Machine-learning estimates, not calculations

We ran estimated r2SCAN+rVV10 on P4/mmm MnPt(110) on I4/mcm Co2B(110) and found that its work of interfacial separation is 3.9 J/m2.

When Cs<sub>2</sub>HgO<sub>2</sub>(001) with a FeAl<sub>3</sub>Si<sub>2</sub>(001) overlayer is calculated with estimated r2SCAN+rVV10 (remark: this method failed a lab check: work of separation), the work of interfacial separation is 1.8 J/m2.

When SrSn(010) with an Al(100) overlayer is calculated with estimated r2SCAN+rVV10, the work of interfacial separation is 1 J/m2.

When Pd(001) on AlN(11−20) (wurtzite structure) is calculated with estimated r2SCAN+rVV10 (remark: this method failed its lab check), the work of separation (WoS) is 2.5 J/m2.

When Au(111) deposited on C54-structured TiSi<sub>2</sub>(001) is calculated with estimated r2SCAN+rVV10 (remark: this method has passed no lab check, and failed one on pairs that react), the work of separation (WoS) is 2.4 J/m2.

When Sr<sub>2</sub>Si(001) with an Ir(111) overlayer is calculated with estimated r2SCAN+rVV10 (remark: this method failed a lab check: work of separation), the work of interfacial separation is 3 J/m2.

When YPt<sub>3</sub>(111) with a Ru(0001) overlayer is calculated with estimated r2SCAN+rVV10, the work of interfacial separation is 4.1 J/m2.

When I4/mcm Nb5Ge3(101) on Pm-3m ThRh3(111) is calculated with estimated r2SCAN+rVV10, the work of interfacial separation is 3.9 J/m2.

We ran estimated r2SCAN+rVV10 on Pbcn V2C(111) on Im-3m V(110) and found that its work of interfacial separation is 5.2 J/m2.

We ran estimated r2SCAN+rVV10 on ThNiSn(110) with a MgGeAs<sub>2</sub>(110) overlayer and found that its work of interfacial separation is 1.7 J/m2.

We ran estimated r2SCAN+rVV10 on Ta<sub>2</sub>N(11-2-1) with a LaCd(111) overlayer and found that its work of interfacial separation is 2.3 J/m2.

We ran estimated r2SCAN+rVV10 on MgO(100) with a PtP<sub>2</sub>(100) overlayer and found that its work of interfacial separation is 0.6 J/m2.

We ran estimated r2SCAN+rVV10 on PtGe<sub>2</sub>(101) with an AuSn<sub>4</sub>(010) overlayer and found that its work of interfacial separation is 1.5 J/m2.

We ran estimated r2SCAN+rVV10 on HfW<sub>2</sub>(100) with a SrPd<sub>5</sub>(10-10) overlayer and found that its work of interfacial separation is 5.2 J/m2.

When trigonal GeO<sub>2</sub>(01-11) with an Ag(110) overlayer is calculated with estimated r2SCAN+rVV10 (remark: this method failed a lab check: work of separation), the work of interfacial separation is 1.9 J/m2.

We ran estimated r2SCAN+rVV10 on Pnma Ir2Si(001) on I-42d AgAlSe2(101) (remark: this method failed a lab check: work of separation) and found that its work of interfacial separation is 1.8 J/m2.